{"compound": "YGa3", "space_group": "Pm-3m, #221", "method": "ML-r2SCAN meta-GGA", "interband ε2 at 0.75 eV": 23}
{"compound": "Zr2Cu3ZnAl2", "space_group": "P-3m1, #164", "method": "ML-r2SCAN meta-GGA", "interband ε2 at 0.75 eV": 25}
{"compound": "Cd2Cu6Ge10As5", "space_group": "P-62m, #189", "method": "ML-r2SCAN meta-GGA", "interband ε2 at 0.75 eV": 30}
{"compound": "Ca3Rh2In4", "space_group": "C2/m", "method": "ML-r2SCAN meta-GGA", "interband ε2 at 0.75 eV": 43}